Surrogate-model predictions

Calculations on Zr migration by the vacancy mechanism in ZnO (P63mc) (wurtzite, on Zn's site, paired with a vacancy of Zn, charge 0) with ML-r²SCAN yield a migration barrier of 1.49 eV.

With ML-predicted r²SCAN, we obtain for Co migration by the interstitial mechanism in CdTe (F-43m) (zinc-blende, charge 0) a migration barrier of 0.34 eV.

With estimated r²SCAN, we obtain for interstitial oxygen diffusion in bulk 2H-MoS₂ (doubly negative) a migration barrier of 1.54 eV.

Calculations on calcium-vacancy-assisted migration of calcium-site yttrium in fluorite-type CaF₂ (singly negative) with ML-HSE06 yield a migration barrier of 2.29 eV.

With surrogate r²SCAN, we obtain for Y migration by the vacancy mechanism in Co (P63/mmc) (hcp, on Co's site, paired with a vacancy of Co) a migration barrier of 1.32 eV.

Calculations on Pd migration by the interstitial mechanism in ZnSe (F-43m) (zinc-blende, charge 0) with ML-estimated r²SCAN yield a migration barrier of 0.47 eV.

Calculations on interstitial copper diffusion in 3C-SiC (net charge 0) with estimated HSE06 yield a migration barrier of 1.3 eV.

Calculations on interstitial nitrogen diffusion in α-quartz GeO₂ (singly positive) with ML-predicted r²SCAN yield a migration barrier of 1.32 eV.

With surrogate r²SCAN, we obtain for interstitial chromium diffusion in Ge (triply positive) a migration barrier of 0.91 eV.

Calculations on nitrogen-vacancy-assisted migration of nitrogen-site selenium in AlN (doubly positive) with ML-estimated r²SCAN yield a migration barrier of 4.83 eV.

Calculations on Ti migration by the interstitial mechanism in SnO2 (P42/mnm) (rutile, charge +1) with estimated r²SCAN yield a migration barrier of 0.87 eV.

With ML-estimated r²SCAN, we obtain for platinum-vacancy-assisted migration of platinum-site bismuth in Pt a migration barrier of 1.71 eV.